Rough figures, taken from calculations and perturbed at random.

Within the approximate HSE06 with spin–orbit coupling approximation, the electron Schottky barrier shift ΔφBn for the B-for-Si substitution at plane 5, site 2 (4-fold coordinated by Si) in a-Ti0.50Si0.50-on-Si contact sample 20 takes the value about 1.39 eV.
For a vertical PtTe2/GaS heterostructure of monolayers (remark: this method failed a lab check: barrier for holes), the ΔEv (bottom layer relative to the top layer) at the approximate r2SCAN+rVV10 with HSE06 band edges level of theory is about -2.7 eV.
Within the approximate HSE approximation, the charge-state transition level (+/0) under the CBM for a Cu–Ga defect pair (Cu_i–Ga_Si) in alpha-quartz SiO2 (P3_221) takes the value 4.91 eV.
[approximate HSE] The Eb for n-type limit, EF = Ec (energy released on pairing) for F on O's site next to N on O's site in HfO2 (Pca21) is about -0.51 eV.
Result for the BaZnF4(010)/Lu2Sn2O7(110) interface, approximate r2SCAN+rVV10 level, ideal work of separation: 0.75 J/m².
Property: Eb for neutral pair from neutral constituents (energy released on pairing); system: Zr on Hf's site next to a vacancy of Hf in HfO2 (Pca21) (remark: Zr_Hf–v_Hf(0) has rearranged away from the named sites; the host may rearrange around Zr_Hf–v_Hf(0); Zr_Hf–v_Hf can rearrange into a lower defect; v_Hf(0) can rearrange into a lower defect; the host may rearrange around v_Hf(0); v_Hf can rearrange into a lower defect); approximate HSE value: about 0.29 eV.
At the approximate HSE level, the dopant energy on the Si lattice site in the third Si atomic layer from the interface, relative to the primary interface site for Pb in place of Ge or Si at the interface of Si0.5Ge0.5 on Si(110) (1.19×10¹⁴ per cm²) (remark: the alloy is an ordered stand-in) is 0.02 eV.
System: a Si–Al defect pair (Si_N–Al_Si) in beta-Si3N4; functional: approximate PBE0; charge-state transition level (2+/0) referenced to the VBM: about 2.17 eV.
In the case of a Σ5(310) grain boundary in Cu, second form, with C in hole 2, the segregation energy per defect from approximate HSE06 (Ansatz, on a learned potential's structure, coarse mesh) is about -0.04 eV.
Note on a Li–C defect pair (Li_i–C_Si) in Si-I: Eb for neutral pair from neutral constituents (energy released on pairing) with approximate HSE is about -0.1 eV.
As for a Sn–In defect pair (Sn_Hf–In_Hf) in monoclinic HfO2 (remark: the host may rearrange around In_Hf–Sn_Hf(+1); the host may rearrange around In_Hf(+1)), the Eb for In_Hf[+] + Sn_Hf[0] ⇌ (In_Hf–Sn_Hf)[+] (energy released on pairing) with approximate PBE0 comes out at about -0.23 eV.
At the approximate r2SCAN+rVV10 with HSE06 band edges level, the ΔEv (bottom layer relative to the top layer) for a vertical MgPSe3/SiH heterostructure of monolayers (remark: this method failed a lab check: barrier for holes) is 1.74 eV.
Note that the approximate HSE Eb for EF = Ev + Eg/2 (energy released on pairing) for an O–B defect pair (O_N–B_N) in h-BN is 0.6 eV.
The table lists the approximate HSE metastable charge-state transition level (0/-) referenced to the VBM for Sn on Ga's site next to a vacancy of Ga in beta-Ga2O3 (C2/m) (remark: Sn_Ga–v_Ga can rearrange into a lower defect) as 1.7 eV.
